compound, theory, interfacial energy γ [J/m²]
Y on N-terminated diamond(110), ML-DFT-r2SCAN, 2.91
PdSb2–diamond(111) interface, ML-DFT-r2SCAN, 3.95
CuAl–β-Ga2O3(-201) interface, ML-DFT-r2SCAN, -2.70
Ni2Si–AlAs(001) interface, ML-DFT-r2SCAN, 1.54